Machine-learning estimates, not calculations

crystal, space group, system, theory, result
θ-alumina, -, "Ni diffusing interstitially, 1+ charge state", surrogate DFT-r2SCAN, migration barrier 0.16 eV
SiC, P63mc, "Ni migration by the interstitial mechanism, 4H, charge +1", surrogate DFT-HSE06, migration barrier 1.58 eV
HfO2 (hafnium oxide), Pca21, Sc_{Hf}–Ta_{Hf} complex, ML-DFT-HSE06, binding energy of the complex for Sc_{Hf}^{-} + Ta_{Hf}^{5-} → (Sc_{Hf}–Ta_{Hf})^{6-} (isolated defects minus complex) -0.54 eV